Machine-learning estimates, not calculations

* cubic CdTe, W substituting for Cd paired with W replacing a Cd atom: ML-HSE06 (remark: shallow levels aren't counted) thermodynamic +2/+1 level above the valence band 0.82 eV
* wurtzite AlN (P63mc), 1NN complex of Ni at an interstitial site with one H atom in an interstitial position: ML-predicted HSE06 defect-pair binding energy for H_i(+1) + Ni_i(0) → H_i–Ni_i(+1) 0.71 eV
* cubic Y2O3 (Ia-3), hydrogen atom at an interstitial site beside a hydrogen atom at an interstitial site: surrogate HSE06 (remark: shallow levels aren't counted) transition level for 0/-2 relative to the VBM 4.08 eV
* hafnon (HfSiO4), Al at a site normally held by Si paired with a vacancy left by a missing Hf atom at nearest-neighbour distance: estimated HSE06 (remark: shallow levels aren't counted) transition level above valence band (-3/-4) 2.6 eV
* ferroelectric orthorhombic HfO2, Sc substituting for Hf with the As_Hf substitutional defect as its nearest neighbour: surrogate HSE06 energy released by the reaction As_Hf(-1) + Sc_Hf(-1) → As_Hf–Sc_Hf(-2) 0.01 eV
* β-Ga2O3, calcium substituting for gallium beside carbon in place of one gallium atom: ML-predicted HSE06 (remark: shallow levels aren't counted) CBM-referenced depth of ε(+2/+1) 3.81 eV
* α-Al2O3, nearest-neighbour pair of the B-on-Al substitution and Fe occupying one Al site: ML-predicted HSE06 (remark: shallow levels aren't counted) -2/-3 level relative to the VBM 7.61 eV
* rutile GeO2, Co_i carrying total charge 0: surrogate r2SCAN hopping barrier for long-range diffusion 0.24 eV
* GaP, interstitially diffusing W in charge state +1, zinc-blende: ML-estimated r2SCAN migration energy 1.13 eV
* hexagonal La2O3, nearest-neighbor pair of Sb at a La site and a Re_La substitution: estimated HSE06 binding energy (positive if they attract) (Re_La(+4) + Sb_La(+2) → Re_La–Sb_La(+6)) -0.37 eV
* monoclinic ZrO2, Sc on Zr's site next to interstitial Co: ML-HSE06 binding energy (positive if they attract) (Sc_Zr(-1) + Co_i(-1) → Sc_Zr–Co_i(-2)) 0.12 eV
* hcp Ru, B_Ru–V_Ru pair: surrogate r2SCAN energy barrier for diffusion (excluding formation) 1.67 eV
* silicon, substitutional B on the Si site with F on the Si sublattice as its nearest neighbour: ML-predicted HSE06 binding energy of the +2 complex 1.6 eV
* InGaZnO4 (P2/m), nearest-neighbor pair of Al replacing a Ga atom and Ag replacing a Ga atom, an ordered alloy: ML-estimated HSE06 (remark: shallow levels aren't counted) transition level above valence band (+1/0) 0.49 eV
* bixbyite In2O3, Si on the In sublattice in the first coordination shell of Ti occupying one In site: surrogate HSE06 pair binding energy for a Fermi level at the conduction band's bottom -0.03 eV
* 4H-SiC (P63mc), S on Si's site next to interstitial Na: estimated HSE06 fixed-charge binding energy for S_Si(+2) + Na_i(+1) → S_Si–Na_i(+3) -0.97 eV
* zinc-blende ZnSe, Mg substituting for Zn as a nearest neighbour of interstitial H: ML-HSE06 (remark: shallow levels aren't counted) +1/-1 charge-state transition energy above the VBM 1.7 eV
* cubic diamond (C), interstitial C atom adjacent to one Sb atom in place of a host C atom: estimated HSE06 energy lowering upon pairing, Sb_C(+1) + C_i(-1) → Sb_C–C_i(0) 3.81 eV
* 2H-WS2 (P63/mmc), nearest-neighbor pair of sodium in place of one tungsten atom and a nitrogen atom occupying a sulfur site: ML-predicted HSE06 (remark: shallow levels aren't counted) (0/-1) level measured from the valence band maximum 0.22 eV
* β-Si3N4, 1NN complex of interstitial O with a single N vacancy: surrogate HSE06 complex binding energy, v_N(+1) + O_i(0) → v_N–O_i(+1) 2.93 eV
* wurtzite GaN, Mn on Ga's site next to Mn on Ga's site: ML-estimated HSE06 complex binding energy, Mn_Ga(0) + Mn_Ga(0) → Mn_Ga–Mn_Ga(0) 0.56 eV
* sinoite (Si2N2O), complex of the H interstitial and the Cl_i defect at nearest-neighbour separation: ML-HSE06 neutral-state association energy 3.91 eV
* 2H-WSe2, C_W-Cu_W complex: ML-predicted HSE06 neutral-state association energy 0.59 eV
* rutile SnO2, Ta on the Sn sublattice directly beside Ge occupying one Sn site: estimated HSE06 pair binding energy at total charge +2 -0.2 eV